The numbers that follow are not calculations or measurements: all are machine-learned estimates of what the specified method would give. Some random noise has been added.

For the Eb for neutral defects (energy cost of separating the pair) of the complex formed by a Cr interstitial and a Hf interstitial (Cr_i–Hf_i) in zinc-blende CdTe (F-43m, no. 216), estimated DFT-HSE06 yields about 1.95 eV.
Applied to a substitutional Bi atom neighboring F at an interstitial site in diamond-cubic Ge (Fd-3m, No. 227), estimated DFT-HSE06 gives the pairing energy (neutral pair from neutral constituents, > 0 is attractive) as 1.7 eV.
For Bi(0001)/LaB6(111) with Cl at 1.71 monolayer coverage between film and substrate (remark: this method has passed no lab check, and failed one on pairs that react), estimated r2SCAN+rVV10 gives the relaxed work of separation (impurity left on the energetically preferred surface) as 0.4 J m⁻².
Modelling a film of Ir(111) on Sr-terminated SrHfO3(010) with 1.2e15 atoms/cm² of O at the interface (remark: this method failed a lab check: a work of adhesion's change between two substrates) with estimated r2SCAN+rVV10, one finds that the relaxed film-substrate work of separation is about 1.1 J m⁻².
What does estimated DFT-HSE06 give for the pairing energy (neutral pair from neutral constituents, positive if bound) of Fe on Ge's site next to Y on Si's site in zinc-blende SiGe (F-43m, an ordered alloy)? about 1.68 eV.
Note that the estimated DFT-r2SCAN interfacial dopant segregation energy for an extra Au atom between lattice sites sitting between the Au3Zn film and the Si(111) surface (remark: an idealized interface) is -2.5 eV.
Next is a film of Cu(111) on TaSi2(0001) with S at a dose of 3.8e14 cm^-2 at the interface (remark: this method has passed no lab check, and failed one on pairs that react), where estimated r2SCAN+rVV10 puts the interfacial work of separation at 1.91 J m⁻².
The estimated r2SCAN+rVV10 number for the work of adhesion (energy per area to part the interface into relaxed surfaces, leaving the impurity where the energy is lower) of the Mo(110)-on-Sc2O3(110) interface carrying 0.89 ML of O (remark: this method failed a lab check: a work of adhesion's change between two substrates) is 1.03 J m⁻².
When a defect pair of an interstitial vanadium atom and an interstitial Mo atom in zircon-type ZrSiO4 is treated with estimated DFT-HSE06, the pair binding energy for neutral pair from neutral constituents (isolated defects minus complex) is 1.3 eV.
Method: estimated DFT-r2SCAN; property: relaxed work of separation (cost per unit area of detaching the film, with the impurity on the more favourable face); structure: the TiN(001)/HfSi(111) junction incorporating H at a dose of 2.1e14 cm^-2 (remark: not checked against measurements); value: 0.9 J m⁻².
